1. wurtzite-stannite Ag₂ZnGeS₄(1 2 0) surface, from the bulk band edges: ML-r2SCAN meta-GGA valence band maximum below the vacuum level 5.69 eV
2. Ge₇S₅₂Se₄₁ glass: ML-r2SCAN with HSE06's shift (remark: a learned potential made the glass; this method failed a lab check) predicted E_g (Tauc) 1.93 eV
3. Tl₂TiTe₃O₁₂ [#166]: ML-r2SCAN meta-GGA electron effective mass m* 0.82 m_e
4. Ba3Au on amorphous SiO2: ML-r2SCAN meta-GGA (remark: a learned potential made the glass) work of adhesion W_ad for rigid separation 2.58 J/m^2
5. GeO₂(101̄0) surface [#154], from the bulk band edges: ML-r2SCAN meta-GGA valence band maximum below the vacuum level 9.64 eV
6. La₂Rh₆Si [#225]: ML-r2SCAN meta-GGA bulk modulus K 161 GPa
7. RbThSe₂F [#11]: ML-r2SCAN+rVV10 formation energy -2.51 eV per atom
8. Cd₂I₃Br(1 3 2) surface [#25], from the bulk band edges: ML-HSE06 hybrid DFT valence band maximum below the vacuum level 6.78 eV
9. FeBO3 [R-3c], (12-32) surface: ML-DFT (PBEsol) valence band maximum below the vacuum level 6.88 eV
10. Na₂USiO₆ [#142]: ML-HSE06 hybrid DFT predicted energy gap 4.18 eV
11. Ge₁₃Mg₁₄As₉Te₄₂S₂₂ glass: ML-r2SCAN+D3 (remark: a learned potential made the glass) formation energy -0.27 eV per atom
12. Sr₅Sn₂P₆(0 1 0) surface [#55], from the bulk band edges: ML-r2SCAN+rVV10 valence band maximum below the vacuum level 2.21 eV
13. CrIrSi₂(1 0 0) surface [#26]: ML-r2SCAN meta-GGA vacuum work function 4.49 eV
14. La₅Al₇TcNi₁₄Sn₉(0001) surface [#164]: ML-RPBE adsorption energy of atomic hydrogen at the GGA-RPBE level -0.37 eV
15. In₀.₀₆₂₅Al₀.₈₁₂₅Ga₀.₁₂₅As₀.₉₃₇₅Sb₀.₀₆₂₅/AlAs₀.₆₈₇₅Sb₀.₃₁₂₅ heterostructure grown on AlAs₀.₆₈₇₅Sb₀.₃₁₂₅(001): ML-HSE06 + SOC (remark: this method failed a lab check) E_v(In₀.₀₆₂₅Al₀.₈₁₂₅Ga₀.₁₂₅As₀.₉₃₇₅Sb₀.₀₆₂₅) - E_v(AlAs₀.₆₈₇₅Sb₀.₃₁₂₅) -0.16 eV
16. orthorhombic P₂O₅(100) covered by cubic BaMoO₃(100): ML-r2SCAN+rVV10 (remark: this method failed a lab check) interfacial work of separation 0.64 J/m^2
17. HfTiCo₂P₂ [#6]: ML-r2SCAN meta-GGA formation energy -1.05 eV per atom
18. Ga(010) contact to 1L arsenene: ML-r2SCAN+rVV10 work of adhesion W_adh for rigid separation 0.92 J/m^2
19. Fr₃K(AsO₃)₂ [#164]: ML-HSE06 hybrid DFT predicted energy gap 4.70 eV
20. hexagonal PtSb(101̄0)/hexagonal InGaO₃(101̄2) contact: ML-r2SCAN+rVV10 with HSE06 band edges (remark: this method failed a lab check) Φ_Bn -0.07 eV
21. C6H4N2O7 [P4bm], (201) surface, from the bulk band edges: ML-r2SCAN+rVV10 valence band maximum below the vacuum level 6.90 eV
22. NbF [#109]: ML-r2SCAN meta-GGA bulk modulus K 89 GPa
23. LaB₆(111)–Ga(010) interface: ML-r2SCAN+rVV10 (remark: this method failed a lab check) interfacial work of separation 1.37 J/m^2
24. BaAlON [#64]: ML-DD-RSH-CAM with spin-orbit coupling predicted energy gap 4.09 eV